A fitted model's guesses

BaMoO4 (barium molybdenum oxide) (space group I4_1/amd, #141); ML-HSE06; electronic polarisability 10.5 Å³ per formula unit
Mg2CuGa intermetallic (space group P4mm, #99); ML-r2SCAN; lowest plasmon 12.8 eV
Sc3CoH12 (scandium cobalt hydride) (space group Cm, #8); ML-r2SCAN; estimated gap slope with log volume 0.80 eV
Zn3SiSb4 (space group I-42m); ML-r2SCAN+rVV10; magnetic moment 0.000 μB per atom